Neural-network predictions for known or invented materials (not calculations)

TiN on top of AlGaSb$_{2}$ (001) by ML-r²SCAN → interfacial energy σ 1.6 J/m²
P42/mnm Bi2MgO6(110) on I4/mcm Ba3SiO5(112) by ML-r²SCAN+rVV10 with HSE06 band edges → valence band offset ΔE$_{v}$ (positive if lower in Ba$_{3}$SiO$_{5}$) -1.3 eV
amorphous Mg49Si43Ti8 oxide by ML-r²SCAN (remark: a learned potential made the glass) → predicted bandgap with tail states 3.4 eV
Sr2Te3 [P-1] by ML-r²SCAN+rVV10 → average electron effective mass 0.4 m₀
triclinic Ca$_{2}$NiSbO$_{6}$ [P$\bar{1}$] by ML-r²SCAN+U → modulus of elasticity in shear 69 GPa
tetragonal Ga$_{2}$TcSb$_{2}$RuO$_{12}$ [P4$_{2}$nm], O$_{\mathrm{Ru}}$ defect by ML-r²SCAN with HSE06 band edges (remark: further charges may be stable) → charge-state transition level (0/+) referenced to the VBM 0.6 eV
monoclinic C$_{17}$H$_{12}$BrCl$_{4}$FO$_{2}$ [P2$_{1}$] by ML-r²SCAN+rVV10 → predicted energy gap 3.4 eV
orthorhombic HfAs$_{2}$ (hafnium diarsenide) [Pnma], (100) surface plane by ML-r²SCAN → work function Φ 4.7 eV
tetragonal CsPCl$_{4}$ [P4$_{2}$/m] by ML-r²SCAN+rVV10 → predicted energy gap 3.6 eV
a-ZrO$_{2}$–Mo$_{3}$Ca interface by ML-r²SCAN (remark: a learned potential made the glass) → unrelaxed interfacial separation energy per unit area 2.9 J/m²
ScIr on top of InAs (110) by ML-r²SCAN with HSE06 band edges (remark: this method failed a lab check) → Schottky barrier height for electrons -0.6 eV
monoclinic Li$_{2}$VF$_{5}$ [C2/c] by ML-r²SCAN+U (remark: without LO-TO splitting) → top zone-centre optical mode 621 cm-1
monoclinic Be$_{2}$Sn$_{2}$AsP$_{3}$ [C2] by ML-r²SCAN → average linear thermal expansion coefficient at room temperature 6 ppm/°C
GdSi on top of 6H-SiC (0001) by ML-r²SCAN → interfacial energy σ 1.9 J/m²
ZnWO3F2 [Cmcm], interstitial H by ML-HSE (remark: further charges may be stable) → charge-state transition level (0/+) referenced to the VBM 4.1 eV
tetragonal HgCrF$_{8}$ [I4/m] by ML-r²SCAN+U+rVV10 → predicted energy gap 1.3 eV
AuAl$_{2}$ (111)/1L-BiOI contact by ML-r²SCAN+rVV10 with HSE06 band edges (remark: this method failed a lab check) → Schottky barrier height for electrons -0.6 eV
a-HfSiO$_{4}$–AuBa interface, with 4.5 O/nm² at the interface by ML-r²SCAN (remark: a learned potential made the glass; this method failed a lab check) → eWF 3.9 eV
Rh (111)/1L-SnSe contact by ML-r²SCAN+rVV10 with HSE06 band edges (remark: this method failed a lab check) → Schottky barrier height for electrons 0.6 eV
titanite (calcium titanium silicate) [C2/c], Se$_{\mathrm{Si}}$ defect by ML-HSE (remark: further charges may be stable) → charge-state transition level (0/+) referenced to the VBM 3.1 eV
P42/ncm AuI(001) on P-31m CdAs2O6(10-10) by ML-r²SCAN+rVV10 with HSE06 band edges → valence band offset ΔE$_{v}$ (positive if lower in CdAs$_{2}$O$_{6}$) 4.2 eV
orthorhombic Ti$_{2}$RhIr [Cmmm] by ML-r²SCAN → bulk elastic modulus 224 GPa
monoclinic HfO(NO$_{3}$)$_{2}$ (hafnyl nitrate) [C2/c] by ML-r²SCAN+rVV10 → average electron effective mass 4 m₀
monoclinic NdCrOSeS(100) surface [C2/m] by ML-r²SCAN (remark: 4f levels left out) → ionization energy 5.4 eV